A fitted model's guesses.

* GaCo8Ge (210) surface (Amm2, No. 38): ML-RPBE adsorption energy of H by RPBE -0.49 eV
* Sn4Cu3PtCa2 (P-4m2, No. 115): ML-DFT (r2SCAN) estimated band gap 0.00 eV
* CaSe2 (I4/mcm, No. 140), 300 K: ML-DFT (r2SCAN) isotopically pure lattice thermal conductivity 3.4 W/(m K)
* interface of Mg0.1875Zn0.8125O with GaN grown on Cd0.125Zn0.875O(10−10): ML-HSE06 + SOC (remark: this method failed a lab check) hole barrier from the first layer into the second -0.19 eV
* Ag4SnSe4 (P-421c): ML-r2SCAN and r2SCAN+rVV10 static dielectric constant 13.6
* interface of Ba0.5Pb0.5TiO3 with YLuO3 grown on SrSnO3(001): an ML model of a dielectric-dependent hybrid + SOC (remark: this method failed a lab check) hole barrier from the first layer into the second 0.37 eV
* Cmcm Sr2Ta2O7(010) on Fm-3m RbF(100): ML-r2SCAN+rVV10 with HSE06 band edges valence offset (film less substrate) 1.49 eV
* 87HfO2·13BaO glass: ML-DFT (r2SCAN) (remark: a learned potential made the glass) static dielectric constant 17.7
* Hf0.45Si0.33Al0.22O1.194N0.464 glass: ML-r2SCAN with HSE06's shift (remark: a learned potential made the glass; this method failed a lab check) estimated Tauc gap 4.27 eV
* Ta5B6 on 4H-SiC(0001): ML-DFT (r2SCAN) interface energy 2.40 J/m²
* Pt3Ga on amorphous Al2O3: ML-DFT (r2SCAN) (remark: a learned potential made the glass; this method failed a lab check) effective work function 5.01 eV
* Al3Sc(111)/Zr-terminated aluminium diboride-structured ZrB2(0001) stack: ML-r2SCAN+rVV10 (remark: this method failed a lab check) work of separation 3.48 J/m²
* W2MoNb6O18 (11-1) surface (P-1, No. 2): ML-DFT (r2SCAN) adsorption energy of H by r2SCAN -0.46 eV
* Ga4InAgSe8 (100) surface (C2, No. 5): ML-DFT (r2SCAN) ionization potential 5.88 eV
* Ag8CS6 (Pna2_1, No. 33): an ML model of an optimally tuned hybrid with spin-orbit coupling estimated band gap 1.78 eV
* Ti6In2Co6CuSi2Ir2 (R3, No. 146): ML-DFT (r2SCAN) formation energy -0.54 eV/atom